Machine-learning estimates for known or invented materials:

Compound, Space group, Method, Shear elastic modulus [GPa]
LaZr3Ta4BiC3, Pnma, ML-DFT (r2SCAN), 74